Surrogate-model predictions for materials that may not exist (not first-principles results):

NdGa2O2 (114) in I4/mmm | ML-r2SCAN | work function Φ 3.4 eV